Q: What does ML-DFT (r2SCAN) give for the InAs (001)–Ti₂Ga₃ interface?
A: The interface energy is 0.63 J/m².

Task: estimate the ML-DFT (r2SCAN) result for ZrN on InGaAs2(110).
Answer: interface energy 1.48 J/m²

Task: estimate the ML-DFT (r2SCAN) result for the CdTe (001)–LaB₆ interface.
Answer: interface energy 0.82 J/m²

Q: What does ML-DFT (r2SCAN) give for the Si (111)–Fe₃Si interface, with segregated Bi?
A: The interface energy is 1.83 J/m².

Q: What does ML-DFT (r2SCAN) give for the InAlAs₂ (001)–ScRh interface?
A: The interface energy is 0.46 J/m².

Task: estimate the ML-DFT (r2SCAN) result for the AlN (101̄0)–Fe₂B interface.
Answer: interface energy 3.72 J/m²

Q: What does ML-DFT (r2SCAN) give for PtSn4 on diamond(111)?
A: The interface energy is 3.59 J/m².

Q: What does ML-DFT (r2SCAN) give for the GaN (0001)–NiGa interface?
A: The interface energy is 1.42 J/m².

Q: What does ML-DFT (r2SCAN) give for the AlGaAs₂ (001)–PtGe₂ interface?
A: The interface energy is 0.72 J/m².

Q: What does ML-DFT (r2SCAN) give for the Si (110)–Sc₅Si₃ interface, with segregated Ge?
A: The interface energy is 0.59 J/m².

Task: estimate the ML-DFT (r2SCAN) result for the AlGaN₂ (0001̄)–CoZn₁₃ interface.
Answer: interface energy 1.55 J/m²

Q: What does ML-DFT (r2SCAN) give for the H-terminated diamond (111)–ScPd₂Ga interface?
A: The interface energy is 0.02 J/m².

Q: What does ML-DFT (r2SCAN) give for YPt3 on Ge(001)?
A: The interface energy is 0.02 J/m².

Task: estimate the ML-DFT (r2SCAN) result for the GaN (101̄0)–HfOs interface.
Answer: interface energy 1.05 J/m²

Q: What does ML-DFT (r2SCAN) give for the AlP (001)–V₃Rh interface?
A: The interface energy is 0.91 J/m².

Task: estimate the ML-DFT (r2SCAN) result for HfOs on GaP(001).
Answer: interface energy 0.95 J/m²

Q: What does ML-DFT (r2SCAN) give for ZrSi on GaN(000-1)?
A: The interface energy is 0.62 J/m².

Task: estimate the ML-DFT (r2SCAN) result for the AlGaAs₂ (001)–TiP interface.
Answer: interface energy 1.18 J/m²

Q: What does ML-DFT (r2SCAN) give for the AlGaN₂ (0001)–Cu₂As interface?
A: The interface energy is 1.21 J/m².

Task: estimate the ML-DFT (r2SCAN) result for the BP (110)–Ga interface.
Answer: interface energy 1.37 J/m²

Task: estimate the ML-DFT (r2SCAN) result for the GaP (001)–Be₅Au interface.
Answer: interface energy 0.95 J/m²

Q: What does ML-DFT (r2SCAN) give for the Si (001)–Pd₃Pb interface?
A: The interface energy is -0.63 J/m².

Q: What does ML-DFT (r2SCAN) give for the GaAs (110)–LuSi interface?
A: The interface energy is -0.28 J/m².

Q: What does ML-DFT (r2SCAN) give for TiSi on SiGe(001)?
A: The interface energy is 1.53 J/m².